Q: What does ML-r²SCAN with spin–orbit coupling give for Rb2Ag2SnTe4 (#42)?
A: The conduction-band spin-splitting constant α is 0.2668 eV Å.

Q: What does ML-r²SCAN with spin–orbit coupling give for Cs5CaTaP4 (#9)?
A: The conduction-band spin-splitting constant α is 0.0875 eV Å.

Task: estimate the ML-r²SCAN with spin–orbit coupling result for Fr8K3NaGa4H24 (#148).
Answer: conduction-band spin-splitting constant α 0.0000 eV Å

Task: estimate the ML-r²SCAN with spin–orbit coupling result for Ga2Si2O7 (#227).
Answer: conduction-band spin-splitting constant α 0.0000 eV Å

Q: What does ML-r²SCAN with spin–orbit coupling give for Na5GaTiP4 (#9)?
A: The conduction-band spin-splitting constant α is 0.0611 eV Å.

Task: estimate the ML-r²SCAN with spin–orbit coupling result for O16H12N8Hg (#15).
Answer: conduction-band spin-splitting constant α 0.0000 eV Å

Q: What does ML-r²SCAN with spin–orbit coupling give for Mg6Mn4Zn2Cd3Te10Se5 (#5)?
A: The conduction-band spin-splitting constant α is 0.0923 eV Å.

Q: What does ML-r²SCAN with spin–orbit coupling give for Zr3Nb3O3N7 (#8)?
A: The conduction-band spin-splitting constant α is 0.0626 eV Å.

Q: What does ML-r²SCAN with spin–orbit coupling give for MoH5C9O3F3 (#1)?
A: The conduction-band spin-splitting constant α is 0.0626 eV Å.

Q: What does ML-r²SCAN with spin–orbit coupling give for InCr5S8 (#19)?
A: The conduction-band spin-splitting constant α is 0.0807 eV Å.

Q: What does ML-r²SCAN with spin–orbit coupling give for Mg6Si2CN6F6 (#12)?
A: The conduction-band spin-splitting constant α is 0.0000 eV Å.

Task: estimate the ML-r²SCAN with spin–orbit coupling result for Li3N (#194).
Answer: conduction-band spin-splitting constant α 0.0000 eV Å